# Approximate values from a learned model

[ML-r²SCAN] Ca₃Ag₇Cu₂ (space group R3̄m): resistivity–mean free path product along the best axis = 13.1 ×10⁻¹⁶ Ω m²
[ML-r²SCAN] La₅MgZn₆ (space group Immm): resistivity–mean free path product along the best axis = 19.8 ×10⁻¹⁶ Ω m²
[ML-r²SCAN] HfPtZn (space group Pnma): resistivity–mean free path product along the best axis = 14.2 ×10⁻¹⁶ Ω m²
[ML-r²SCAN] B₂O₄CuGe₃ (space group P4̄m2): resistivity–mean free path product along the best axis = 17.9 ×10⁻¹⁶ Ω m²
[ML-r²SCAN] RhCo3Ga (space group Cmcm): resistivity–mean free path product along the best axis = 9.4 ×10⁻¹⁶ Ω m²
[ML-r²SCAN] CaLa₂SnN (space group P4/mmm): resistivity–mean free path product along the best axis = 20.7 ×10⁻¹⁶ Ω m²
[ML-r²SCAN] TaNbRh (space group I4mm): resistivity–mean free path product along the best axis = 9.8 ×10⁻¹⁶ Ω m²
[ML-r²SCAN] Sr₅Al₉Zn₄In₄Pt₁₂ (space group P3̄1m): resistivity–mean free path product along the best axis = 13.9 ×10⁻¹⁶ Ω m²
[ML-r²SCAN] Cu₆TeAu₅ (space group Cmmm): resistivity–mean free path product along the best axis = 12.0 ×10⁻¹⁶ Ω m²
[ML-r2SCAN+rVV10] Y3LaMg2 (space group C2/m): resistivity–mean free path product along the best axis = 22.9 ×10⁻¹⁶ Ω m²
[ML-r²SCAN] Ca₈Cu₃Pd₉Se₄ (space group R3̄m): resistivity–mean free path product along the best axis = 26.5 ×10⁻¹⁶ Ω m²
[ML-r²SCAN] Sr₃CaMg₂Ni₆Sb₈ (space group Cm): resistivity–mean free path product along the best axis = 16.6 ×10⁻¹⁶ Ω m²